Properties predicted by machine learning for materials that may not exist (not first-principles results).

ML-r2SCAN with HSE06's shift run on amorphous La39Sc34Hf27 oxynitride with 16% N (remark: a learned potential made the glass; this method failed a lab check) finished: predicted optical gap E_opt from Tauc extrapolation = 3.8 eV
ML-HSE06 on a learned potential's paths run on SrAl2O4 (P6322), Sr migration by the interstitial mechanism, charge: 2, path: the easiest finished: E_mig = 1.1 eV
ML-r²SCAN run on Zr2Ti7Mn4Zn4Fe (P-3m1) finished: plasma frequency = 2.4 eV
ML-r2SCAN+rVV10 run on FeNbS5(11-2) slab (P-1) finished: work function φ = 5.0 eV
ML-HSE run on ZnSr2O3(103) slab (Immm), from the bulk band edges finished: ionization energy = 4.3 eV
ML-r²SCAN run on Mg2PbGeN4 (Pmn21) finished: formation energy = -0.4 eV per atom
ML-r²SCAN run on SrCrTiO6 (P-1) finished: formation energy = -2.7 eV per atom
ML-r²SCAN run on Nb4MoN3 (I4mm) finished: predicted bandgap = 0.0 eV
ML-r2SCAN with HSE06 band edges run on InP(001) contacted by ScB2 (remark: this method failed a lab check) finished: barrier height ΦBn = 0.2 eV
ML-r²SCAN run on TaIr3 on InGaAs2(110) finished: specific interfacial energy = 1.3 J/m2
ML-r²SCAN run on Be2AlPN4(010) slab (Pc) finished: ionization energy = 6.0 eV
ML-r2SCAN+rVV10 run on Ba4Bi3Sb2AuSe8 (Immm) finished: plasma frequency = 2.8 eV
ML-r²SCAN run on Ti4PdC2Sb (P-6m2) finished: bulk modulus = 164 GPa
ML-r2SCAN+rVV10 run on amorphous Pb12Se75Ge13 (remark: a learned potential made the glass) finished: mass per unit volume = 4.8 g/cc
ML-r²SCAN run on Bi3SbAsRu3 (P-31c) finished: average linear thermal expansion coefficient at 300 K = 9 ppm/K
ML-r²SCAN run on amorphous Se0.37Ge0.32Te0.31 (remark: a learned potential made the glass) finished: static dielectric constant ε0 = 15
ML-r2SCAN+rVV10 run on amorphous Ge0.56S0.25Te0.19 (remark: a learned potential made the glass) finished: Young's modulus = 39 GPa
ML-r2SCAN+rVV10 run on Tl2PdSb4Se8(011) slab (P-1) finished: ionization energy = 5.1 eV
ML-r2SCAN+D3 run on amorphous Se0.64Si0.3Ga0.06 (remark: a learned potential made the glass) finished: energy of formation (E_form) = -0.4 eV per atom
ML-QSGW run on SrSiB2Mo2O9 (P21/m) finished: predicted bandgap = 5.3 eV
ML-r²SCAN run on Pr5Ru2O12 (C2/m) finished: bulk modulus = 150 GPa
ML-r2SCAN+U run on Na2NiHfO4 (P-1) finished: predicted bandgap = 4.0 eV
ML-r2SCAN+rVV10 run on amorphous Zn0.49In0.31Bi0.15Sn0.05O1.28 (remark: a learned potential made the glass) finished: Young's modulus = 86 GPa
ML-DD-r2SCANH with spin-orbit coupling run on Ag15Cd(AsO4)(SO4)3Po4 (R3) finished: predicted bandgap = 1.5 eV